A fitted model's guesses for known or invented materials (not simulated directly).

* BeMgSn2As4 (I-4), Hf_Sn, growth conditions giving the lowest defect formation energy: ML-r2SCAN with HSE06 band edges (remark: further charges may be stable) formation energy with Fermi level in mid gap 1.6 eV
* Zr3Nb3O3N7 (Cm), Cl_O, growth conditions giving the lowest defect formation energy: ML-r2SCAN with HSE06 band edges (remark: further charges may be stable) formation energy with Fermi level in mid gap 1.1 eV
* Ba2Mn2S5 (C2/m), Y_S: an ML model of the study of a defect (r2SCAN+rVV10, against HSE06's band edges) (remark: further charges may be stable) defect's formation energy in mid-gap, under the growth that favours it 2.8 eV
* InYP2 (I4_122), Si_P: an ML model of the study of a defect (r2SCAN, against HSE06's band edges) (remark: further charges may be stable) defect's formation energy in mid-gap, under the growth that favours it 1.7 eV